Output of a DFT surrogate for possibly hypothetical materials.

With ML-r2SCAN+rVV10, we obtain for Zn₂SnSe₄ (space group I4̄) (remark: without LO-TO splitting) a highest zone-center phonon of 239 cm⁻¹.

With ML-HSE06, we obtain for Ca4Se3S (space group P-1) a predicted band gap of 3.07 eV.

Calculations on an IrGe₂(010) slab (space group Pnnm) with ML-r2SCAN yield a surface energy of 1.45 J/m².

Calculations on barium metavanadate (BaV₂O₆) (space group P1̄) with ML-r2SCAN+U yield a predicted band gap of 2.91 eV.

Calculations on a-Ti₀.₄Mg₀.₃₁Ga₀.₁₇In₀.₁₂O₁.₅₄₅ with ML-r2SCAN+rVV10 (remark: a learned potential made the glass) yield a Young's modulus of 118 GPa.

With ML-r2SCAN, we obtain for a Pt₃In/GaN (0001̄) Schottky junction an interface energy of 0.81 J/m².

Calculations on RaCaH₂C₅BrN₅ (space group P2₁/c) with ML-HSE06 yield a predicted band gap of 5.72 eV.

With ML-r2SCAN, we obtain for LaSnB₂SeS₅ (space group P2₁) a hole mass of 2.72 m_e.